Properties predicted by machine learning for materials that may not exist (not simulated directly)

1. Ru2CuO6 in P42/mnm, neutral O vacancy, O-rich: ML-r2SCAN formation energy 2.2 eV